Estimates, from a fitted model

# ML-estimated fundamental gap [eV]; ML-estimated average volume per atom [Å³]
Sb1.8Cu0.2S3: 1.3 23.9
CsSb3Se2O12: 3.8 15.57
MgAlGaTe4: 2.0 31.2
CaReH9 (P63/mmc): 3.8 9.07
Cs0.99Rb0.01InSn2S6: 2.5 27.7
H9GaN3Br3 (P21/m): 4.7 13.44
CsAlTeSe: 2.9 36.5
CdGa0.8Bi0.2BrO2: 3.2 18.06